Surrogate-model predictions

rhombohedral CaPdF6 (01-12)/wurtzite-derived Zn2PN3 (100) junction by ML-r²SCAN+rVV10 => work of separation 1 J/m²
tetragonal Ni2B (101)/orthorhombic Ca2SiO4 (100) junction by ML-r²SCAN+rVV10 (remark: this method failed a lab check: work of separation) => work of separation 1.4 J/m²
I4/mmm In(110) on Fm-3m NiSi2(111) by ML-r²SCAN+rVV10 => work of separation 1.4 J/m²
orthorhombic Pd7Se4 (100)/orthorhombic ScGe (111) junction by ML-r²SCAN+rVV10 => work of separation 2.4 J/m²
cubic RuSi (110)/orthorhombic Ag2BaSnS4 (001) junction by ML-r²SCAN+rVV10 => work of separation 1.6 J/m²
α-GaGeTe (0001)/cubic Rb2Te (111) junction by ML-r²SCAN+rVV10 => work of separation 0.2 J/m²
Y (0001) on top of PdSi (111) (MnP type) by ML-r²SCAN+rVV10 (remark: this method has passed no lab check, and failed one on pairs that react) => work of separation 3.3 J/m²
β-Co (111)/tetragonal CuAlS2 (101) junction by ML-r²SCAN+rVV10 (remark: this method failed a lab check: work of separation) => work of separation 1.6 J/m²
pyrochlore Bi2Ru2O7 (111)/hexagonal Pm (0001) junction by ML-r²SCAN+rVV10 => work of separation 4.4 J/m²
P-AuBr (001)/NaCl-type KI (110) junction by ML-r²SCAN+rVV10 => work of separation 0.1 J/m²
D03 LaMg3 (100)/orthorhombic Ir3Si4 (100) junction by ML-r²SCAN+rVV10 => work of separation 2.9 J/m²
orthorhombic PtGe2 (010)/trigonal CaMg2As2 (10-11) junction by ML-r²SCAN+rVV10 (remark: this method failed a lab check: work of separation) => work of separation 0.9 J/m²
cubic RuAl (111)/rhombohedral HgIn (10-14) junction by ML-r²SCAN+rVV10 => work of separation 3.1 J/m²
monoclinic TiS3 (10-1)/cubic Ge (111) junction by ML-r²SCAN+rVV10 => work of separation 0.9 J/m²
P63/mmc Zr(0001) on I-4 Zr3Te(110) by ML-r²SCAN+rVV10 => work of separation 3.6 J/m²
K (110) on top of KCl (110) (rock salt type) by ML-r²SCAN+rVV10 (remark: this method failed a lab check: a work of adhesion's change between two substrates) => work of separation 0.3 J/m²